Machine-learning estimates, not calculations

We ran estimated HSE06 hybrid DFT on As on Ge's site next to Sc on Si's site in zinc-blende SiGe in F-43m (an ordered alloy) and found that its binding energy (positive if they attract) (As_Ge(+1) + Sc_Si(-1) → As_Ge–Sc_Si(0)) is 0.82 eV.
When Ag on Ga's site next to Al on Ga's site in wurtzite GaN in P63mc is calculated with ML-estimated HSE06 hybrid DFT, the binding energy (positive if they attract) (Ag_Ga(-2) + Al_Ga(0) → Ag_Ga–Al_Ga(-2)) is 0.06 eV.
When Cd on Al's site next to Y on Al's site in wurtzite AlN in P63mc is calculated with ML-predicted HSE06 hybrid DFT, the binding energy (positive if they attract) (Cd_Al(-1) + Y_Al(0) → Cd_Al–Y_Al(-1)) is -0.01 eV.
When a P–Ta defect pair (P_{Hf}–Ta_{Hf}) in baddeleyite-type hafnium dioxide is calculated with ML-estimated HSE06 hybrid DFT, the binding energy (positive if they attract) (P_Hf(+1) + Ta_Hf(+1) → P_Hf–Ta_Hf(+2)) is 0.19 eV.
We ran ML-estimated r2SCAN meta-GGA on Ga migration by the interstitial mechanism in SrTiO3 in I4/mcm (tetragonal, charge +1) and found that its migration barrier is 1.11 eV.
When a C–Ti defect pair (C_{B}–Ti_{B}) in h-boron nitride is calculated with estimated HSE06 hybrid DFT (remark: shallow levels aren't counted), the transition level above valence band (0/-1) is 4.66 eV.
When migration of the Fe_{Si}–v_{Si} pair in diamond-cubic elemental silicon in No. 227 (charge state +2) is calculated with ML-estimated r2SCAN meta-GGA, the migration barrier is 1.46 eV.
When Al on Ca's site next to interstitial H in CaF2 in Fm-3m is calculated with ML-HSE06 hybrid DFT, the binding energy (positive if they attract) (Al_Ca(+1) + H_i(+1) → Al_Ca–H_i(+2)) is 0.23 eV.
We ran ML-HSE06 hybrid DFT on La on Ga's site next to interstitial O in β-Ga2O3 in C2/m and found that its binding energy (positive if they attract) (between neutral defects) is 0.44 eV.
We ran estimated HSE06 hybrid DFT on migration of the Sn_{C}–v_{C} pair in 3C-carborundum in No. 216 (charge state 0) and found that its migration barrier is 6.38 eV.
When a Cl–Mg defect pair (Cl_{O}–Mg_{Ge}) in rutile germanium oxide in No. 136 is calculated with ML-HSE06 hybrid DFT (remark: shallow levels aren't counted), the transition level below conduction band (0/-1) is 2.88 eV.
We ran estimated HSE06 hybrid DFT on a S–Fe defect pair (S_{O}–Fe_{i}) in periclase (magnesium monoxide) and found that its binding energy (positive if they attract) (Fermi level at the valence band's top) is -0.87 eV.
We ran surrogate HSE06 hybrid DFT on a C–Cu defect pair (C_{Si}–Cu_{Zr}) in ZrSiO4 (zirconium(IV) silicate) in No. 141 and found that its binding energy (positive if they attract) (C_Si(0) + Cu_Zr(-2) → C_Si–Cu_Zr(-2)) is 0.55 eV.
We ran surrogate HSE06 hybrid DFT on an As–Nb defect pair (As_{N}–Nb_{Si}) in sinoite (disilicon dinitride oxide) and found that its binding energy (positive if they attract) (As_N(+1) + Nb_Si(+1) → As_N–Nb_Si(+2)) is -0.25 eV.
When Hf on Al's site next to Ti on Al's site in rhombohedral LaAlO3 in R-3c is calculated with ML-predicted HSE06 hybrid DFT, the binding energy (positive if they attract) (Hf_Al(+1) + Ti_Al(0) → Hf_Al–Ti_Al(+1)) is 0.11 eV.
We ran ML-predicted HSE06 hybrid DFT on Li on Zn's site next to Ta on Zn's site in wurtzite ZnO in P63mc and found that its binding energy (positive if they attract) (Li_Zn(-1) + Ta_Zn(+2) → Li_Zn–Ta_Zn(+1)) is 1.09 eV.